These calculated values have been blurred a little, so none is exact

[approximate HSE06] monoclinic HfO2, lutetium on the hafnium site paired with a nitrogen atom occupying an oxygen site (remark: the host may rearrange around Lu_Hf–N_O(+3)): binding energy for Lu_Hf(-1) + N_O(+4) → Lu_Hf–N_O(+3) = 0.98 eV
[approximate HSE06] 4H-SiC, C substituting for Si directly beside Si occupying one C site: position of the +1/0 level above the VBM = 0.24 eV
[approximate HSE06] rutile GeO2, one Si atom in place of a host Ge atom paired with the Si-on-Ge substitution at nearest-neighbour distance: neutral binding energy = -0.01 eV
[approximate HSE06] SiGe, ordered as zinc blende (the real alloy is random), Si vacancy: ε(+1/0) above the valence band maximum = -0.15 eV
[approximate HSE06] zinc-blende GaAs, one In atom in place of a host Ga atom in the first coordination shell of In occupying one Ga site: binding energy evaluated at the valence band's top = 0.06 eV
[approximate HSE06] β-Ga2O3, substitutional F on the O sublattice next to a Ga vacancy: E_C − ε(-1/-2) = 2.05 eV
[approximate HSE06] silicon, Ag atom at an interstitial site with charge +1: diffusion barrier (in all three dimensions) = 0.68 eV
[approximate HSE06] w-AlN, one Ti atom in place of a host Al atom as a nearest neighbour of Y at a site normally held by Al: binding energy (positive if they attract) (Ti_Al(0) + Y_Al(0) → Ti_Al–Y_Al(0)) = 0.32 eV
[approximate HSE06] α-Al2O3 in R-3c, complex of La in place of one Al atom and substitutional Si on the Al sublattice: binding energy for La_Al(0) + Si_Al(+1) → La_Al–Si_Al(+1) = -0.06 eV
[approximate HSE06] monoclinic ZrO2, substitutional N on the O site directly beside La occupying one Zr site: thermodynamic +3/+1 level above the valence band = 2.17 eV
[approximate HSE06] β-Si3N4, Mg_Si substitutional defect as a nearest neighbour of P at a site normally held by Si: complex binding energy for total charge 0 = 1.21 eV
[approximate HSE06] h-BN in P63/mmc, complex of Mg occupying one B site and C on the B sublattice at nearest-neighbour separation: thermodynamic charge transition level (+1/0) from the valence band = 0.81 eV
[approximate r2SCAN] bcc Nb, O on interstitial sites: migration barrier (in all three dimensions) = 0.84 eV
[approximate HSE06] wurtzite GaN, Li_Ga substitution next to an extra, interstitial lithium atom: complex binding energy with E_F at the conduction band's bottom = 1.73 eV
[approximate HSE06] rhombohedral perovskite LaAlO3, hydrogen interstitial next to an extra, interstitial hydrogen atom (remark: at or just beyond a band edge in HSE06): 0/-2 level below the conduction band minimum = -0.16 eV
[approximate HSE06] bixbyite Sc2O3, substitutional Zr on the Sc sublattice paired with a Zr atom occupying a Sc site: binding energy for Zr_Sc(-1) + Zr_Sc(-1) → Zr_Sc–Zr_Sc(-2) = 0.31 eV